Surrogate-model predictions

According to ML-estimated r2SCAN+rVV10, cubic MgAl2O4(100) on top of tetragonal ThOSe(001) has a work of separation of 1.8 J/m².
At the ML-estimated r2SCAN+rVV10 level, Fd-3m Lu2Ti2O7(110) on R-3m BaGeF6(01-12) shows a work of separation of 0.8 J/m².
At the ML-estimated r2SCAN+rVV10 level, cubic YZn(100) on top of trigonal MgI2(01-11) (remark: this method failed a lab check: work of separation) shows a work of separation of 0.9 J/m².
According to ML-estimated r2SCAN+rVV10, tetragonal CuAu(101) on top of bcc K(100) has a work of separation of 1.3 J/m².
According to ML-estimated r2SCAN+rVV10, Ti(0001) on Pd2Si(0001) (Fe2P structure) (remark: this method has passed no lab check, and failed one on pairs that react) has a work of separation of 4 J/m².
According to ML-estimated r2SCAN+rVV10, AlB2-type YSi2(11-20) on top of orthorhombic Ti3B4(001) has a work of separation of 2.5 J/m².
According to ML-estimated r2SCAN+rVV10, cubic YH2(111) on top of orthorhombic SrCaGe(101) (remark: this method failed a lab check: work of separation) has a work of separation of 1 J/m².
At the ML-estimated r2SCAN+rVV10 level, cubic ZnGa2O4(110) on top of monoclinic BiSe2(100) shows a work of separation of 1 J/m².
At the ML-estimated r2SCAN+rVV10 level, WC-type MoP(10-10) on top of rhombohedral RbLaO2(0001) (remark: this method failed a lab check: work of separation) shows a work of separation of 0.7 J/m².
At the ML-estimated r2SCAN+rVV10 level, P42/mnm MgSb2O6(001) on Fm-3m BaS(100) shows a work of separation of 1.9 J/m².
At the ML-estimated r2SCAN+rVV10 level, Im-3m Nb(110) on P6/mmm ThNi2(0001) shows a work of separation of 4.5 J/m².
According to ML-estimated r2SCAN+rVV10, A15 Nb3Au(100) on top of β-Mo2N(001) has a work of separation of 3.9 J/m².
At the ML-estimated r2SCAN+rVV10 level, Cmcm Fe3Al2Si4(010) on P63/mmc Ti(10-10) shows a work of separation of 4.2 J/m².
At the ML-estimated r2SCAN+rVV10 level, hcp Os(0001) on top of C15 LuIr2(111) shows a work of separation of 5.3 J/m².
According to ML-estimated r2SCAN+rVV10, B2 TiRe(110) on top of cubic AlP(110) (remark: this method failed a lab check: work of separation) has a work of separation of 3.3 J/m².
According to ML-estimated r2SCAN+rVV10, hexagonal Ho(0001) on top of tetragonal Mn2Au(001) has a work of separation of 3.2 J/m².